A fitted model's guesses (not calculations)

Ga3Ni gate on ZrO2 / ML-r²SCAN (remark: a learned potential made the glass; this method failed a lab check) / effective work function 3.93 eV
Au3Ag gate on ZrO2 / ML-r²SCAN (remark: a learned potential made the glass; this method failed a lab check) / effective work function 4.54 eV